Machine-learning estimates, not calculations

1. Cu$_{3}$Au (111) on SrVO$_{3}$ (110) (cubic perovskite structure): ML-predicted r2SCAN+rVV10 (remark: this method has passed no lab check, and failed one on pairs that react) work of interfacial separation per unit area 1 J/m²
2. LuMg (111)/InSe (0001) (P6$_{3}$/mmc) junction: ML-predicted r2SCAN+rVV10 (remark: this method failed a lab check: work of separation) interface separation energy 2.2 J/m²
3. Ca (111)/LaNbO$_{4}$ (110) junction: ML-predicted r2SCAN+rVV10 (remark: this method failed a lab check: work of separation) interface separation energy 1 J/m²
4. Pm-3m FeRh(100) on Cmc21 MoP2(010): ML-predicted r2SCAN+rVV10 interface separation energy 3.4 J/m²
5. Ti$_{2}$N (210)/TiRu (100) junction: ML-predicted r2SCAN+rVV10 interface separation energy 4.8 J/m²
6. TaSi$_{2}$ (0001)/Fe (110) junction: ML-predicted r2SCAN+rVV10 interface separation energy 5 J/m²
7. W$_{2}$C (101)/VNi$_{3}$ (001) junction: ML-predicted r2SCAN+rVV10 interface separation energy 5.3 J/m²
8. ZrTe (10$\bar{1}$0)/MoO$_{3}$ (100) junction: ML-predicted r2SCAN+rVV10 (remark: this method failed a lab check: work of separation) interface separation energy 0.8 J/m²
9. I4/mcm W5Si3(110) on C2/m NbAs2(001): ML-predicted r2SCAN+rVV10 interface separation energy 3.7 J/m²
10. WSi$_{2}$ (110)/Ag$_{3}$Sn (100) junction: ML-predicted r2SCAN+rVV10 interface separation energy 2.1 J/m²
11. SrAgP (10$\bar{1}$4)/SrS$_{2}$ (112) junction: ML-predicted r2SCAN+rVV10 interface separation energy 1 J/m²
12. Pd(111) on HfO2(001) (tetragonal zirconia structure): ML-predicted r2SCAN+rVV10 (remark: this method failed a lab check: a work of adhesion's change between two substrates) work of interfacial separation per unit area 1.3 J/m²